Estimates for ideal, clean interfaces

Crystal & Functional & Remark & Interfacial work of separation [J/m²] \\
\hline
Au(111)/SrTl(111) & estimated r²SCAN+rVV10 & - & 1.94 \\
ScAl$_3$(100)/cubic CdS(100) & estimated r²SCAN+rVV10 & this method failed a lab check: work of separation & 1.81 \\
ZrB$_{12}$(100)/LaBi(100) & estimated r²SCAN+rVV10 & - & 1.71 \\
In(001)/Y$_2$GeO$_5$(10$\bar{1}$) & estimated r²SCAN+rVV10 & this method failed a lab check: work of separation & 0.5 \\
Hf$_3$AlN(001)/cubic TaN(100) & estimated r²SCAN+rVV10 & - & 3.01 \\
V(100)/BaMg$_2$Sb$_2$(0001) & estimated r²SCAN+rVV10 & this method failed a lab check: work of separation & 1.76 \\
PtGe(011)/V$_5$Si$_3$(110) & estimated r²SCAN+rVV10 & - & 3.45 \\
Fm-3m BaSe(100) on Pbam Ca2SnO4(010) & estimated r²SCAN+rVV10 & - & 0.86 \\